ML estimates for materials that may not exist (not calculations):

NbIr7 (space group P-4m2, #115) by ML-r²SCAN => ħω_p (intraband, unscreened) 6.29 eV
Pd2NiSb2 (space group P4/nmm, #129) by ML-r²SCAN => interband imaginary permittivity ε″ at 2 eV 15.2
gadolinium tantalate (space group I41/a, #88) by ML-HSE => refractive index 2.02
SnIn5Al4 (space group C2/m, #12) by ML-r²SCAN => ε_2 at 633 nm 23.8
BeMgO2 (space group P4/mmm, #123), (001) surface plane, from the bulk band edges by ML-HSE => electron affinity χ -0.57 eV
SnZr3Sr4O12 (space group P-1, #2) by ML-r²SCAN => highest polar longitudinal optical phonon frequency 744 cm^-1
SrCuInSe3 (space group P21/m) by ML-r2SCAN shifted to the HSE06 gap => absorption coefficient at 589 nm from direct transitions 3.8 per μm
Ni4CaSi (space group Cmmm, #65) by ML-r²SCAN => total magnetic moment per atom 0.000 μB/atom